{"formula": "BaTa2O6", "sg": "Pmma", "xc": "ML-r2SCAN meta-GGA", "electronic part of the relative permittivity at the r²SCAN level": 4.7}